{"formula": "LiLa3SiS7", "sg": "P63", "case": "temperature: 300", "xc": "ML-r²SCAN", "mean κ_lat at 300 K with no phonon–isotope scattering (r2SCAN phonon BTE) [W m⁻¹ K⁻¹]": 2.58}
{"formula": "Y8Pd2SeS2Cl3", "sg": "P422", "xc": "ML-r2SCAN+rVV10", "bare plasma frequency ωpl [eV]": 2.25}
{"formula": "a-Y₁₆Te₁₅S₆₉", "xc": "ML-r2SCAN+rVV10", "remark": "a learned potential made the glass", "density ρ [g cm⁻³]": 3.54}
{"formula": "rhombohedral LaAlO₃(101̄4) covered by MgPdF₆(011̄2)", "xc": "ML-r2SCAN+rVV10 with HSE06 band edges", "VBM of MgPdF₆ relative to LaAlO₃ [eV]": -2.36}
{"formula": "Cu2InGaTe2Se2", "sg": "C2", "case": "Tm on Cu's site, in the growth that favours it most", "xc": "ML-r2SCAN+rVV10 with HSE06 band edges", "remark": "further charges may be stable", "E_form (EF at midgap) [eV]": 2.48}
{"formula": "BeO(101̄0) on a rhombohedral Al₂O₃(0001) substrate", "xc": "ML-r2SCAN+rVV10", "remark": "this method failed a lab check", "work of separation W_sep [J/m²]": 1.49}
{"formula": "O₆SnSr₂Zr", "sg": "R3", "xc": "ML-r²SCAN", "average electron effective mass [m0]": 0.48}
{"formula": "a-SiO₂/(Gd,Th)Ox/a-HfO₂ (Gd:Th = 50:50 in the interlayer)", "xc": "ML-r²SCAN", "remark": "a learned potential made the glass; this method failed a lab check; the HfO2 is largely crystalline", "threshold voltage shift [V]": -0.404}
{"formula": "MgZnSc3SbTe8", "sg": "Pmm2", "xc": "ML-HSE06", "formation enthalpy [eV per atom]": -1.03}
{"formula": "U2Pt2Cd", "sg": "P4/mbm", "xc": "ML-r²SCAN", "bulk modulus [GPa]": 109}
{"formula": "BaMnO₅Si", "sg": "C2/c", "case": "neutral vacancy on the oxygen sublattice (V_O), O-rich", "xc": "ML-r²SCAN", "E_form [eV]": 1.98}
{"formula": "CuIn₄N₈Se₈Ta₁₆", "sg": "P6̄m2", "case": "(0001) face", "xc": "ML-r²SCAN", "r2SCAN-calculated adsorption energy E_ads for OH [eV]": 0.33}
{"formula": "Rb3ReO5", "sg": "P2/c", "case": "(110) surface, from the bulk band edges", "xc": "ML-r²SCAN", "ionisation energy [eV]": 4.24}
{"formula": "cubic PbTiO₃(100) covered by SrHCl(001)", "xc": "ML-r2SCAN+rVV10 with HSE06 band edges", "VBM of SrHCl relative to PbTiO₃ [eV]": -0.82}
{"formula": "Na2PbS2", "sg": "C2/c", "xc": "ML-r2SCAN+rVV10", "direction-averaged coefficient of linear thermal expansion (CLTE) at 300 K [ppm/°C]": 21.4}
{"formula": "Pd5Be4Zn", "sg": "P4/mmm", "xc": "ML-r²SCAN", "formation enthalpy [eV per atom]": -0.59}
{"formula": "SiGeTeAs2P", "sg": "P1", "xc": "ML-r2SCAN+rVV10", "remark": "without LO-TO splitting", "highest optical phonon frequency at Γ [cm^-1]": 513}
{"formula": "Ba₂Ge₂Mg₇Sn₄Zn₂", "sg": "C222", "case": "(201) face", "xc": "ML-r²SCAN", "workfunction [eV]": 3.65}
{"formula": "ordered Sr₂LaTa₀.₆Nb₀.₄O₆", "sg": "P2₁", "xc": "ML-HSE06", "estimated band-gap energy [eV]": 4.71}
{"formula": "Ag₅Cl₆Li", "sg": "C2/m", "xc": "ML-r2SCAN+rVV10", "hole mass [m0]": 1.25}
{"formula": "Bi₂Cs₂Hf", "sg": "Ibam", "case": "(010) face", "xc": "ML-r²SCAN", "ionisation energy [eV]": 2.35}
{"formula": "O in Pt at 800 K", "xc": "ML-r²SCAN", "Gibbs free energy of grain boundary segregation [eV]": -0.47}
{"formula": "a-Ge₃₂Si₃Te₁₇Se₄₈", "xc": "ML-r2SCAN+D3", "remark": "a learned potential made the glass", "formation energy per atom [eV per atom]": -0.13}
{"formula": "β-Ga₂O₃/β-Al₁.₂₅In₀.₅Ga₀.₂₅O₃ interface grown on β-Al₀.₇₅In₀.₅Ga₀.₇₅O₃(2̄01)", "xc": "an ML model of a dielectric-dependent hybrid + SOC", "remark": "this method failed a lab check", "VBM of β-Ga₂O₃ relative to β-Al₁.₂₅In₀.₅Ga₀.₂₅O₃ [eV]": 0.02}